Wherever a method is named below, the value is a machine-learned estimate of what it would give, not a calculation or measurement. Some random noise has been added.

Using surrogate HSE06, we find that the pair binding energy for substitutional As in the first coordination shell of substitutional Re in Ge (Fd-3m) (remark: all defects neutral) is 1.4 eV.
Result for Ta at an interstitial site trapped by a vacant site bordered by one Sn in substitutional positions in Ge (remark: all defects neutral), surrogate HSE06 level, interstitial-to-cluster binding energy: 2.4 eV.
The surrogate HSE06 data give the binding energy (drop in energy from two distant neutral defects to one neutral pair) for an extra Ni atom between lattice sites next to Na at an interstitial site in silicon as about 1.1 eV.
The surrogate HSE06 data give the defect-pair binding energy for the nearest-neighbour pair of one Cr atom in an interstitial position and the In-on-Ge substitution in SiGe, ordered as zinc blende (the real alloy is random) (remark: all defects neutral) as 1.73 eV.
Based on surrogate HSE06, the interstitial-to-cluster binding energy for an extra Fe atom between lattice sites trapped by the vacancy-dopant cluster InV in Si (remark: all defects neutral) is estimated at 2.2 eV.
The surrogate HSE06 functional places the interstitial detachment energy (cost of moving the added interstitial far from the cluster, all species neutral) for the TeV complex in silicon with interstitial Pd attached at 3.6 eV.
According to surrogate HSE06, the pair stabilization energy (energy saved by combining two neutral defects into a neutral complex) for a single W interstitial with Ag at a site normally held by Si as its nearest neighbour in Si equals 1.90 eV.
Note that the surrogate HSE06 interstitial trapping energy for the C_i defect attached to a vacancy with four Al on neighbouring lattice sites in germanium (remark: all defects neutral) is 5.4 eV.
For the defect-pair binding energy (all species neutral, positive for attraction) for a pair of adjacent defects in Ge comprising Hf on the Ge sublattice and Mn at a site normally held by Ge, the surrogate HSE06 value is 1.2 eV.
The surrogate HSE06 pairwise binding energy for SiGe, ordered as zinc blende (the real alloy is random) with Ru at an interstitial site sitting right next to substitutional Nb on the Si site (remark: all defects neutral) is about 1.55 eV.
For a system consisting of a monovacancy with one P and two Al substituted in its first shell in germanium, the surrogate HSE06 vacancy-dopant cluster binding energy (amount by which the neutral cluster lies below all its isolated neutral parts) is 2.5 eV.
